formula; symmetry; system; theory; remark; result
TaNi2B2; C2/c; (31-1)-oriented surface; ML-r²SCAN; -; γ_surf 2.5 J m⁻²
I-42m Zr3GeO8(101) on P2/c InTaO4(110); -; -; ML-r2SCAN+rVV10; this method failed a lab check; work of separation (WoS) 2.4 J m⁻²
CdCl6; C2/m; (100)-oriented surface; ML-r2SCAN+rVV10; -; γ_surf 0.2 J m⁻²
RbCuUS3; Cmcm; S on U's site; ML-DD-RSH-CAM; further charges may be stable; (0/-1) acceptor level above the valence band 1.6 eV
Ti4GaSi; P4/mcc; -; ML-r²SCAN; -; bare plasma frequency ω_pl 3.1 eV
Na3Mg3PaCd3S10; P-1; -; ML-HSE06; -; predicted electronic band gap 2.9 eV
InxGa1−xSb (x = 0.5625)/In0.8125Ga0.1875As0.6875Sb0.3125 interface grown on AlSb(110); -; -; ML-HSE06+SOC; this method failed a lab check; valence band lineup (first layer measured from the second layer) 0.5 eV
Ca4Al40Co6Ni10Pd15; R3; -; ML-r²SCAN; -; ΔH_f -0.7 eV atom⁻¹
Ba2AgSb; Fm-3m; Zn_Sb defect; ML-r2SCAN+rVV10 with HSE06 band edges; further charges may be stable; (+1/0) donor level above the valence band 0.2 eV
Zr15Sc3Ga5Ir10; P3m1; -; ML-r²SCAN; -; electrical resistivity at 300 K 152 μΩ-cm
Pd5Ge2; C2/c; (100) surface; ML-r²SCAN; -; ΔE_ads(OH) at the r²SCAN level 0.0 eV
yttrium oxytungstate; P42/mnm; -; ML-r²SCAN; -; ΔH_f -3.3 eV atom⁻¹
ErCoAs2; P4/nmm; (201)-oriented surface; ML-r²SCAN; -; γ_surf 1.1 J m⁻²
RhGeSbO6; P42nm; temperature: 300; ML-r²SCAN; -; isotopically pure average lattice thermal conductivity at 300 K (r2SCAN, BTE) 36 W/(m·K)
Pd; Im-3m; dilute Ni solute; ML-r²SCAN; -; solution energy E_sol (elemental solute reference) 0.0 eV
KIr2Si2; I4/mmm; (110)-oriented surface; ML-r²SCAN; -; WF 3.4 eV
Ni3MoO6; P21/c; (11-2)-oriented surface; ML-RPBE; -; O adsorption energy (RPBE) 2.1 eV
Sc2PdPt4Ge3; P-4m2; -; ML-HSE06; -; predicted electronic band gap 0.0 eV
AgIn2AsS2; I-4m2; Mg_In defect; ML-HSE06; further charges may be stable; (0/-1) acceptor level above the valence band 0.1 eV
CsRb2Ho(PO4)2; P-3m1; As_O defect; ML-r2SCAN with HSE06 band edges; "further charges may be stable; 4f levels left out"; (+1/0) donor level above the valence band 2.5 eV
alpha-cadmium diphosphide; -; C_P defect; ML-r2SCAN with HSE06 band edges; further charges may be stable; (0/-1) acceptor level above the valence band 0.5 eV
BaSi contact on ZnO(10-10); -; -; ML-r²SCAN; -; interfacial energy σ -2.1 J m⁻²
Sc3AuC; Pm-3m; Sc–Au antisite pair, charge: 0; ML-r²SCAN; -; formation energy of a pair of neighbouring anti-site defects 3.9 eV
WSiO5; Pc; -; ML-r2SCAN+rVV10; -; predicted electronic band gap 2.9 eV